Estimates, from a fitted model

compound | ML-estimated volume per atom [Å³]
Au$_{5}$Si 16.54
DyLiO$_{8}$Pd$_{6}$ 11.59
Cl$_{3}$Co$_{5}$O$_{10}$Te$_{2}$ 14.47
Br$_{2}$KRe$_{3}$S$_{4}$ 24.6
Be$_{0.94}$Zn$_{0.06}$O 7.48
BaFMnO$_{4}$P 13.53
C$_{6}$Cl$_{17}$O$_{6}$Sb$_{3}$W 24.7
CGe$_{3}$Si$_{22}$Ti$_{24}$ 14.81
CsF$_{4}$Tm (#145) 18.87
AlRbSe$_{3}$ 30.0
CoNdSi$_{3}$ 16.31
CsZr$_{0.2}$W$_{1.8}$O$_{6}$ 15.89
Ba$_{3}$O$_{26}$P$_{6}$Si$_{4}$ 12.26
Bi$_{4}$Cl$_{2}$H$_{9}$Si (#2) 18.00
AgAuTe2 25.6
Y$_{0.06}$Sb$_{1.94}$S$_{3}$ 24.4